These calculated values have been blurred a little, so none is exact

formula & case & functional & pair binding energy for Mg$_{Hf}$′′ + N$_{O}^{••}$ → (Mg$_{Hf}$-N$_{O}$)$^{×}$ (> 0 is attractive) [eV] \\
\hline
monoclinic hafnia & N$_{O}$-Mg$_{Hf}$ pair & approximate DFT-HSE06 & 2.11 \\